To the reader: each result here is what a machine-learned model estimates the named functional would give, not a calculation or measurement. Some random noise has been added.

If you need the work of separation after relaxation for Ir(111) on M′-fergusonite-type YTaO4(010) with F at 1/3 monolayer coverage where the two meet (remark: this method failed a lab check: a work of adhesion's change between two substrates), estimated r2SCAN+rVV10 gives 1.4 J/m².
The short answer is that the estimated r2SCAN dopant segregation energy for the C49-TiSi2/Ge(111) heterointerface hosting Te on a host lattice site (remark: an idealized interface) is about -2.79 eV.
Turning to Pb(001) deposited over Mg at an areal density of 7.3 nm^-2 on tugarinovite-type WO2(111) (remark: not checked against measurements), the estimated r2SCAN work of separation (relaxed separated slabs minus the joined interface, per unit area, with the impurity on its preferred side) amounts to 1.0 J/m².
For Zr substituting for W with one F atom adsorbed on the sheet as its nearest neighbour in monolayer WS2, estimated HSE06 gives the pair dissociation energy (energy needed to split the neutral pair into isolated neutral defects) as 1.44 eV.
The value we adopt for the estimated r2SCAN+rVV10 relaxed separation work (lower of the values for leaving the impurity on the film or on the substrate) of a layer of Cr(110) on a substrate of CrB-type YSi(111) with 8.5 atoms/nm² of C sandwiched between them (remark: this method has passed no lab check, and failed one on pairs that react) is about 2.5 J/m2.
If estimated HSE06 is used for one F atom in place of a host Si atom and the Ag_i defect on neighbouring sites in SiGe, ordered as zinc blende (the real alloy is random), the resulting neutral-state binding energy is 2.5 eV.
Question: For one vanadium atom in place of a host Si atom adjacent to interstitial vanadium in Si (remark: all defects neutral), what is the binding energy in estimated HSE06? Answer: 2.2 eV.
Density functional theory with estimated HSE06 puts the association energy (energy released on pairing, with all species neutral) for Cr at an interstitial site adjacent to In substituting for Si in silicon at 1.2 eV.
For the 1NN complex of the Re-on-Al substitution with Co at a site normally held by Al in wurtzite AlN (remark: all defects neutral), the estimated HSE06 pair binding energy is about 1.60 eV.
